These calculated values have been blurred a little, so none is exact

Within approximate HSE06 hybrid DFT, P on C's site next to a vacancy of C in C (Fd-3m) is found to have a complex binding energy (P_C^+1 + Vac_C^0 ⇌ (P_C-Vac_C)^+1, energy released on pairing) of 3.62 eV.

Within approximate r2SCAN meta-GGA, F diffusing interstitially in zinc-blende aluminium arsenide (F-43m) (-1 charge state) is found to have a 3D migration barrier of 1.17 eV.

Within approximate HSE06 hybrid DFT, Al on Si's site next to Au on Si's site in diamond cubic Si (Fd-3m) is found to have a complex binding energy (Al_Si^-1 + Au_Si^-1 ⇌ (Al_Si-Au_Si)^-2, energy released on pairing) of 0.84 eV.

Within approximate r2SCAN meta-GGA, F migration by the interstitial mechanism in SiC (P63mc) (4H, charge -1) is found to have a migration barrier within the (0 0 1) plane of 2.46 eV.

N diffusing interstitially in rhombohedral lithium metatantalate (R3c) (+3 charge state) was studied in approximate r2SCAN meta-GGA, where its migration barrier within the (0 0 1) plane equals 1 eV.

Within approximate HSE06 hybrid DFT, the (C_O–B_Si) defect complex in quartz (silicon(IV) oxide) (P3221) is found to have a complex binding energy (B_Si^-1 + C_O^-1 ⇌ (B_Si-C_O)^-2, energy released on pairing) of -1 eV.

Within approximate HSE06 hybrid DFT, the (N_O–N_O) defect complex in beta-gallium sesquioxide is found to have a complex binding energy (N_O^0 + N_O^0 ⇌ (N_O-N_O)^0, energy released on pairing) of 1.69 eV.

The (Sc_Zr–N_O) defect complex in monoclinic zirconium(IV) oxide (P21/c) was studied in approximate HSE06 hybrid DFT (remark: the host may rearrange around N_O–Sc_Zr(+3)), where its complex binding energy (N_O^+4 + Sc_Zr^-1 ⇌ (N_O-Sc_Zr)^+3, energy released on pairing) equals 0.7 eV.

Within approximate r2SCAN meta-GGA, Ge diffusing interstitially in bulk 2H-moly disulfide (P63/mmc) (+2 charge state) (remark: r2SCAN's barrier changed by -0.16 eV from the smaller supercell to the larger, so it may not be converged in the cell's size) is found to have a migration barrier within the (0 0 1) plane of 0.74 eV.

Within approximate HSE06 hybrid DFT, Zn on Sn's site next to Zn on Sn's site in rutile SnO2 (P42/mnm) (remark: the host may rearrange around Zn_Sn–Zn_Sn(-2)) is found to have a complex binding energy (Zn_Sn^-1 + Zn_Sn^-1 ⇌ (Zn_Sn-Zn_Sn)^-2, energy released on pairing) of 0.83 eV.

A vacancy of Zr next to interstitial H in ZrSiO4 (I41/amd) was studied in approximate HSE06 hybrid DFT, where its transition level ε(-3/-1) measured down from the CBM equals 4.36 eV.

B on Si's site next to Mg on Si's site in beta-Si3N4 (P63/m) was studied in approximate HSE06 hybrid DFT (remark: the host may rearrange around B_Si–Mg_Si(+1)), where its complex binding energy (B_Si^0 + Mg_Si^0 + h⁺ ⇌ (B_Si-Mg_Si)^+1, energy released on pairing) equals 1.14 eV.

Within approximate r2SCAN meta-GGA, C migration by the vacancy mechanism in AlN (P63mc) (wurtzite, on N's site, paired with a vacancy of N, charge 0) is found to have a migration barrier within the (0 0 1) plane of 5.27 eV.

Au diffusing interstitially in rock-salt magnesium monoxide (Fm-3m) (-1 charge state) was studied in approximate r2SCAN meta-GGA, where its 3D migration barrier equals 0.58 eV.

Within approximate HSE06 hybrid DFT, the (O_i–Ti_Hf) defect complex in polar orthorhombic hafnium(IV) oxide (Pca21) is found to have a complex binding energy (Ti_Hf^-1 + O_i^-2 ⇌ (Ti_Hf-O_i)^-3, energy released on pairing) of -0.13 eV.

The (Vac_In–C_P) defect complex in zinc-blende indium monophosphide was studied in approximate HSE06 hybrid DFT (remark: C_P–v_In(+1) can rearrange into a lower defect; C_P–v_In can rearrange into a lower defect; v_In(0) can rearrange into a lower defect; the host may rearrange around v_In(0); v_In can rearrange into a lower defect), where its complex binding energy (C_P^-1 + Vac_In^0 + 2 h⁺ ⇌ (C_P-Vac_In)^+1, energy released on pairing) equals 2.65 eV.

Within approximate r2SCAN meta-GGA, Ag migration by the interstitial mechanism in Si2N2O (Cmc21) (orthorhombic, charge +1) is found to have an E_mig along [0 0 1] of 0.99 eV.

Ga diffusing interstitially in zinc-blende ZnTe (F-43m) (+1 charge state) was studied in approximate r2SCAN meta-GGA, where its 3D migration barrier equals 0.88 eV.

Within approximate HSE06 hybrid DFT, the (F_O–Ca_La) defect complex in rhombohedral lanthanum aluminium oxide (R-3c) is found to have a transition level ε(0/+1) measured from the VBM of -0.08 eV.

N on O's site next to Y on Hf's site in HfZrO4 (Pc) (an ordered alloy) was studied in approximate HSE06 hybrid DFT, where its complex binding energy (N_O^+1 + Y_Hf^-1 ⇌ (N_O-Y_Hf)^0, energy released on pairing) equals -0.05 eV.

Within approximate HSE06 hybrid DFT, S on As's site next to a vacancy of As in zinc-blende GaAs (F-43m) (remark: the host may rearrange around S_As–v_As(0); S_As–v_As can rearrange into a lower defect) is found to have a transition level ε(0/+2) measured from the VBM of 0.88 eV.

Within approximate HSE06 hybrid DFT, the (Zr_La–F_O) defect complex in hexagonal lanthanum sesquioxide (P-3m1) is found to have a complex binding energy (F_O^+1 + Zr_La^-1 ⇌ (F_O-Zr_La)^0, energy released on pairing) of -0.03 eV.

Within approximate r2SCAN meta-GGA, Fe diffusing interstitially in bulk 2H-tungsten(IV) selenide (P63/mmc) (+1 charge state, unpaired electrons: 3) is found to have a migration barrier within the (0 0 1) plane of 0.29 eV.

The (Si_As–Be_B) defect complex in c-boron monoarsenide was studied in approximate HSE06 hybrid DFT, where its complex binding energy (Be_B^-1 + Si_As^-1 ⇌ (Be_B-Si_As)^-2, energy released on pairing) equals -0.85 eV.